Machine-learning estimates for possibly hypothetical materials (not calculations)

We ran an ML model of the study of adsorption in HSE06 (starting from r²SCAN's structures) on the SrTiO3(11-20) surface (P6_3/mmc) and found that its H2O adsorption energy (HSE06) is -0.9 eV.
We ran ML-RPBE on the MgAu2Zn2(211) surface (P4/mbm) and found that its ΔE_C (RPBE) is 3.7 eV.
We ran an ML model of the study of adsorption in HSE06 (starting from r²SCAN's structures) on the Y3Zr9AlIr3Pd4(100) surface (Imm2) and found that its O adsorption energy (HSE06) is -3.2 eV.
When the MgSnSb2(101) surface (Pnnm) is calculated with ML-RPBE, the ΔE_O (RPBE) is -0.1 eV.
When the Sm2Sc15Sn2(0001) surface (R-3m) is calculated with ML-RPBE, the ΔE_H (RPBE) is -1.0 eV.
When the (010) surface of Na2MnNi3 (Fmmm) is calculated with ML-RPBE, the ΔE_H (RPBE) is -0.4 eV.
When the (0001) surface of CuNi (R-3m) is calculated with an ML model of the study of adsorption in HSE06 (starting from r²SCAN's structures), the H adsorption energy (HSE06) is -0.6 eV.
When the AgGe2SiP4(101) surface (Fmm2) is calculated with ML-DFT-r2SCAN, the DFT-r2SCAN adsorption energy of atomic sulfur is -0.9 eV.
When the (11-20) surface of CuSn2Bi3 (P3m1) is calculated with an ML model of the study of adsorption in HSE06 (starting from r²SCAN's structures), the H adsorption energy (HSE06) is 0.2 eV.
When the DyHfSi(001) surface (P4/nmm) is calculated with ML-RPBE, the ΔE_C (RPBE) is 2.5 eV.
We ran ML-RPBE on the Cu2Au5(001) surface (I4/mmm) and found that its ΔE_H (RPBE) is 0.3 eV.
We ran ML-DFT-r2SCAN on the (150) surface of B9Ir4Pt3 (Cmce) and found that its r2SCAN-calculated adsorption energy E_ads for H2O is -0.9 eV.
We ran ML-DFT-r2SCAN on the Mo3Si(100) surface (Pm-3n) and found that its DFT-r2SCAN adsorption energy of atomic hydrogen is -1.0 eV.
We ran ML-DFT-r2SCAN on the Mn6Bi9P3Ru2(10-10) surface (P6_3/mmc) and found that its r2SCAN-calculated adsorption energy E_ads for NH3 is -0.8 eV.
When the NiAg12(0001) surface (P6_3/m) is calculated with ML-RPBE, the CO adsorption energy using the revised PBE functional of Hammer, Hansen and Nørskov is -0.9 eV.
When the (110) surface of Ir2AlGa (Fm-3m) is calculated with ML-RPBE, the ΔE_N (RPBE) is 0.4 eV.
When the Li13I3(111) surface (Amm2) is calculated with ML-DFT-r2SCAN, the r2SCAN-calculated adsorption energy E_ads for OOH is 1.7 eV.
When the Sr4AlZn3Pt3(01-14) surface (P3_121) is calculated with ML-RPBE, the ΔE_N (RPBE) is -0.4 eV.
When the Nd3Zr2Sc2Sn4(21-31) surface (P6/mmm) is calculated with an ML model of the study of adsorption in HSE06+D4 (starting from r²SCAN's structures), the ΔE_H* (HSE06+D4) is -1.4 eV.
We ran an ML model of the study of adsorption in HSE06 (starting from r²SCAN+rVV10's structures) on the BiUS4(001) surface (P2/m) and found that its O adsorption energy (HSE06) is 2.2 eV.
When the (011) surface of VCu12NiPt10 (Immm) is calculated with ML-DFT-r2SCAN, the r2SCAN-calculated adsorption energy E_ads for HCOO is -1.9 eV.
We ran ML-DFT-r2SCAN on the (103) surface of RbNaS (P4/nmm) and found that its r2SCAN-calculated adsorption energy E_ads for NH3 is -0.6 eV.
We ran ML-RPBE on the SrCaSc2O5(10-1) surface (P2_1) and found that its ΔE_H (RPBE) is 0.8 eV.
When the Ni6CuSb(10-11) surface (P-6m2) is calculated with ML-DFT-r2SCAN, the DFT-r2SCAN adsorption energy of atomic nitrogen is -0.4 eV.
We ran an ML model of the study of adsorption in HSE06+D4 (starting from r²SCAN's structures) on the (01-11) surface of Hg3Ge4 (P-3m1) and found that its HSE06-D4 adsorption energy of COOH is -0.5 eV.
When the VLa2(10-11) surface (P6/mmm) is calculated with ML-DFT-r2SCAN, the DFT-r2SCAN adsorption energy of atomic oxygen is -3.2 eV.
When the (0001) surface of Ti2InS (P63/mmc) is calculated with an ML model of the study of adsorption in HSE06+D4 (starting from r²SCAN's structures), the ΔE_S* (HSE06+D4) is -3.8 eV.
When the BaAl2Re3MoIr2(0001) surface (P3m1) is calculated with an ML model of the study of adsorption in HSE06+D4 (starting from r²SCAN's structures), the ΔE_H* (HSE06+D4) is -0.5 eV.
We ran ML-DFT-r2SCAN on the (103) surface of La2Ga16PdPtF2 (P4/mmm) and found that its DFT-r2SCAN adsorption energy of atomic oxygen is -1.0 eV.
We ran ML-RPBE on the (310) surface of Co3Zn2N (P4132) and found that its ΔE_H (RPBE) is -0.6 eV.
When the SrIrFe4Si2(100) surface (P4/mmm) is calculated with ML-DFT-r2SCAN, the DFT-r2SCAN adsorption energy of atomic hydrogen is -0.8 eV.
We ran ML-DFT-r2SCAN on the (112) surface of KCuFeSe2 (I-4m2) and found that its DFT-r2SCAN adsorption energy of atomic oxygen is 1.0 eV.